# Values estimated by a neural network for real and hypothetical materials (not calculations)

the La-Co-Bi compound La3CoBi (I4/mcm, no. 140) was studied in ML-r²SCAN, where its F_vib including zero-point energy at 50 K equals 14.9 meV/atom.

NaBiF4 (I41/a) was studied in ML-r²SCAN, where its F_vib including zero-point energy at 50 K equals 37.6 meV/atom.

Within ML-r²SCAN, SmWO4H (P21/c, no. 14) is found to have a F_vib including zero-point energy at 50 K of 96.9 meV/atom.

LiGa2AsSe2 (I-4m2, no. 119) was studied in ML-r2SCAN+rVV10, where its F_vib including zero-point energy at 50 K equals 36.1 meV/atom.

the calcium nickel titanium oxide CaNiTi2O6 (P42mc, no. 105) was studied in ML-r2SCAN+U, where its F_vib including zero-point energy at 50 K equals 67.3 meV/atom.

Within ML-r²SCAN, LiHoS2 (R-3m) is found to have a F_vib including zero-point energy at 50 K of 35.2 meV/atom.

TiCl4 (P2/c) was studied in ML-r2SCAN+rVV10, where its F_vib including zero-point energy at 50 K equals 33.3 meV/atom.

Within ML-r2SCAN+rVV10, Sr2OCl2 (Ibam, no. 72) is found to have a F_vib including zero-point energy at 50 K of 32.5 meV/atom.

Within ML-r²SCAN, the Au-Rh compound Au3Rh (Pm-3n, no. 223) is found to have a F_vib including zero-point energy at 50 K of 17.5 meV/atom.

Within ML-r²SCAN, BaSmCuO2(BO3) (P4bm, no. 100) is found to have a F_vib including zero-point energy at 50 K of 71.8 meV/atom.

PtAs2O4 (P42/mbc) was studied in ML-r²SCAN, where its F_vib including zero-point energy at 50 K equals 63.6 meV/atom.

Within ML-r2SCAN+U, Re3O2F4 (P42/mnm, no. 136) is found to have a F_vib including zero-point energy at 50 K of 59.9 meV/atom.

Within ML-r²SCAN, the cadmium aluminum nitride Cd3Al2N4 (C2/c, no. 15) is found to have a F_vib including zero-point energy at 50 K of 66.7 meV/atom.

Within ML-r2SCAN+U, the magnesium manganese vanadium oxide Mg14MnVO16 (P4/mmm, no. 123) is found to have a F_vib including zero-point energy at 50 K of 71.8 meV/atom.

the nickel germanide Ni23Ge6 (Fm-3m, no. 225) was studied in ML-r²SCAN, where its F_vib including zero-point energy at 50 K equals 36.5 meV/atom.

Within ML-r²SCAN, Ag7PPb2C4N4F16 (P2, no. 3) is found to have a F_vib including zero-point energy at 50 K of 66.2 meV/atom.

Within ML-r2SCAN+rVV10, the calcium lead selenide CaPb3Se4 (Pm, no. 6) is found to have a F_vib including zero-point energy at 50 K of 16.3 meV/atom.

BaGeOTe (Pnma) was studied in ML-r2SCAN+rVV10, where its F_vib including zero-point energy at 50 K equals 31.6 meV/atom.

Within ML-r2SCAN+rVV10, MnAsF2 (Pm, no. 6) is found to have a F_vib including zero-point energy at 50 K of 38.0 meV/atom.

Within ML-r2SCAN+U, the rubidium lithium indium fluoride Rb2LiInF6 (Fm-3m, no. 225) is found to have a F_vib including zero-point energy at 50 K of 39.7 meV/atom.

AgPb4O4Cl (P4/n, no. 85) was studied in ML-r2SCAN+rVV10, where its F_vib including zero-point energy at 50 K equals 35.6 meV/atom.

ordered Mg0.25Zn0.75S (P3m1, no. 156) was studied in ML-r²SCAN, where its F_vib including zero-point energy at 50 K equals 41.0 meV/atom.

Within ML-r²SCAN, Cu2OBr2 (Fddd) is found to have a F_vib including zero-point energy at 50 K of 37.2 meV/atom.

Within ML-r²SCAN, the silver zinc manganese selenide AgZn2MnSe4 (I-42m, no. 121) is found to have a F_vib including zero-point energy at 50 K of 24.5 meV/atom.

Ca2GeO4 (Pbam, no. 55) was studied in ML-r2SCAN+U, where its F_vib including zero-point energy at 50 K equals 66.2 meV/atom.

Within ML-r²SCAN, the calcium ruthenium oxide Ca2RuO5 (P21/c, no. 14) is found to have a F_vib including zero-point energy at 50 K of 62.7 meV/atom.

Ca2HClF2 (P4mm) was studied in ML-r2SCAN+rVV10, where its F_vib including zero-point energy at 50 K equals 62.8 meV/atom.

the calcium aluminum bromide CaAl2Br8 (I-4, no. 82) was studied in ML-r2SCAN+rVV10, where its F_vib including zero-point energy at 50 K equals 25.9 meV/atom.

Within ML-r²SCAN, SbO(PO4) (C2/c) is found to have a F_vib including zero-point energy at 50 K of 92.7 meV/atom.

Within ML-r²SCAN, Ca4OH6 (P42/nmc, no. 137) is found to have a F_vib including zero-point energy at 50 K of 105.1 meV/atom.

Within ML-r2SCAN+U+rVV10, ordered NiI1.5Br0.5 (I41/a, no. 88) is found to have a F_vib including zero-point energy at 50 K of 19.8 meV/atom.

RaNiIrO6 (P312) was studied in ML-r2SCAN+U, where its F_vib including zero-point energy at 50 K equals 67.9 meV/atom.